Estimates, from a fitted model

Columns: ML-estimated atomic volume [Å³]; ML-estimated highest phonon frequency [cm^-1]; ML-estimated enthalpy of formation [eV per atom]; ML-estimated rigidity modulus [GPa]
AlAsBaO (P63mc, no. 186) is 22.2, 700, -2.03, 37.4
CuK2P is 26.4, 360, -0.42, 11.4
Au2Pt is 16.20, 150, 0.02, 43.6
Ba3BrGaSe4 (Pnma, no. 62) is 30.9, 260, -1.95, 18.9
CaCl3Rb is 30.3, 260, -2.62, 12.5
CrHO5Sm is 12.47, 1800, -2.34, 30.6
ZnNiH4 is 7.74, 1700, -0.03, 34.4
FeHfInSb is 18.83, 240, -0.34, 48.9
Br9Rb3Sc2 is 33.3, 260, -2.05, 8.5
BeLi2Sn is 15.45, 520, -0.28, 36.6
Br5HgK3 is 34.0, 190, -1.55, 6.1
La3O14SbTe2Zn3 is 14.51, 790, -2.33, 35.6
Ni15S22 is 15.40, 390, -0.43, 46.9
GdSi20Os2 is 16.62, 480, -0.19, 78
Cr2F12Ir is 12.65, 750, -2.18, 15.5
Mn2O3Rb2 is 17.95, 580, -1.81, 20.8
PH6ClC6O3 is 11.32, 3400, -0.39, 6.5
AsCuFH4O5 is 9.85, 2900, -1.24, 22.2
Ba4KO12Ru3 is 15.13, 780, -2.14, 35.9
BNbO6Sr2 is 13.01, 1300, -3.14, 54
Ga2Ge2Te15C12O12 is 25.3, 1700, -0.41, 7.5
S5V3 is 16.55, 430, -1.08, 45.6
CoEr4S8 is 21.4, 370, -1.95, 34.5
P21/c KMnB4O6F3 is 11.75, 1500, -2.77, 30.9